Estimates, from a fitted model

Correction: the ML-estimated lattice constant a of Ba0.92La0.08Se6 [Pm-3m, no. 221] is 8.56 ångströms.